The following values are all machine-learning estimates of the named functional's results, rather than calculations or measurements. Some random noise has been added.

The surrogate HSE06 number for the pairwise binding energy of Ge occupying one Hf site and Bi on the Hf sublattice on neighbouring sites in hafnon, HfSiO4 (remark: all defects neutral) is 0.9 eV.
With exchange and correlation described by surrogate r2SCAN, the minimum segregation energy (interface minus semiconductor interior, at the most favourable site) for a single S atom replacing Si at the Si(001) face beneath a layer of amorphous Sc0.9Hf0.1O1.55 (remark: an idealized interface; a learned potential made the glass) is about -1.3 eV.
For a system consisting of a single vanadium interstitial at the interface of Ta2C on Si(001) (remark: an idealized interface), the surrogate r2SCAN bulk-to-interface transfer energy (dopant energy at the best interface site minus that in the semiconductor) is -3.16 eV.
The surrogate HSE06 total neutral-cluster binding energy for the In2As2V cluster in silicon is about 6.50 eV.
For reference, the surrogate r2SCAN best-site segregation energy (interface minus semiconductor interior) for As on the Si sublattice at the interface of amorphous HfO2 on Si(001) (remark: an idealized interface; a learned potential made the glass) is -0.61 eV.
Surrogate HSE06 pair binding energy (energy of the isolated neutral defects minus that of the neutral pair) for the first-neighbour pair formed by an extra Co atom between lattice sites and W on the Si sublattice in Si: 1.6 eV.
Within surrogate r2SCAN+rVV10, the work of separation (relaxed separated slabs minus the joined interface, per unit area, with the impurity on its preferred side) for an overlayer of Sn(100) on CeO2(111) (fluorite structure) with 10.5 atoms of Cl per square nanometre at the buried interface (remark: this method failed a lab check: a work of adhesion's change between two substrates) comes to 0.6 J/m².
Method: surrogate HSE06; property: binding energy (cost of moving the two defects far apart, all species neutral); structure: the Na interstitial adjacent to Pd at an interstitial site in SnO; value: about 1.1 eV.
Checked the surrogate HSE06 neutral-pair binding energy (positive when the pair is more stable than its separate neutral parts) for one Pd atom in place of a host Ge atom and substitutional Se on the Ge site on neighbouring sites in SiGe (F-43m) and got about 2.0 eV.
Applied to In on the Si sublattice placed at the Zn (hcp)-on-Si(001) interface (remark: an idealized interface), surrogate r2SCAN gives the segregation energy as -1.7 eV.
We consider the Ag_i defect and the Li_i defect on neighbouring sites in Si2N2O (remark: all defects neutral), for which the surrogate HSE06 pair binding energy is 1.32 eV.
For the binding energy (neutral pair relative to its separate neutral parts, positive if bound) of the nearest-neighbour configuration of Ti on a host lattice site and substitutional Hf in germanium, surrogate HSE06 yields about 1.1 eV.
Turning to a single W interstitial at the interface of SiGe(001) with an overlayer of amorphous Ca0.8Ge0.2O1.2 (remark: an idealized interface; a learned potential made the glass), the surrogate r2SCAN segregation energy per dopant atom amounts to -0.1 eV.
